Sc0.96Hf0.04 is known to have a room-temperature ML-estimated melting temperature T_m of 1681 K.
Zn2GeSnP4 is known to have a room-temperature ML-estimated melting temperature T_m of 1300 K.